Estimated by a model fitted to DFT

- film of rhombohedral Zr₃O(10-11) on cubic MgAl₂O₄(100): estimated r2SCAN+rVV10 (remark: this method failed a lab check: work of separation) work of interfacial separation 2.67 J/m^2
- film of tetragonal SrS₂(112) on tetragonal AgYTe₂(100): estimated r2SCAN+rVV10 work of interfacial separation 0.42 J/m^2
- P4mm BaTiO3(100) on R-3m Sr2NBr(0001): estimated r2SCAN+rVV10 work of interfacial separation 0.35 J/m^2
- film of monoclinic TaTe₂(20-1) on orthorhombic MoO₃(100): estimated r2SCAN+rVV10 (remark: this method failed a lab check: work of separation) work of interfacial separation 0.25 J/m^2
- film of tetragonal GeO₂(101) on tetragonal BaTe₃(100): estimated r2SCAN+rVV10 work of interfacial separation 0.73 J/m^2
- P63mc BeO(11-20) on R-3 Y6WO12(01-12): estimated r2SCAN+rVV10 work of interfacial separation 0.85 J/m^2
- film of tetragonal Si₃Ge(110) [diamond structure (100)] on orthorhombic SrBi₂Ta₂O₉(100): estimated r2SCAN+rVV10 work of interfacial separation 3.06 J/m^2
- film of cubic Co(110) on hexagonal NiAs(10-10): estimated r2SCAN+rVV10 work of interfacial separation 3.08 J/m^2
- film of cubic Ti₂C(111) on cubic Co₂FeAl(111): estimated r2SCAN+rVV10 work of interfacial separation 4.71 J/m^2
- film of orthorhombic Ti₂Se(010) on hexagonal NbSe₂(0001): estimated r2SCAN+rVV10 work of interfacial separation 1.95 J/m^2
- interface between Cd(0001) and CdF₂(110) (fluorite type): estimated r2SCAN+rVV10 (remark: this method failed a lab check: a work of adhesion's change between two substrates) work of separation (WoS) 0.72 J/m^2
- film of trigonal Ni₂In₃(10-10) on cubic Nb(110): estimated r2SCAN+rVV10 work of interfacial separation 3.33 J/m^2